- GaInK7Se38Sn7Tl7 (space group P-1, triclinic): ML-DFT-r2SCAN optical dielectric constant calculated with r2SCAN 6.80
- CdGe2MgP4 (space group I-4, tetragonal): ML-DFT-HSE06 high-frequency dielectric constant 9.0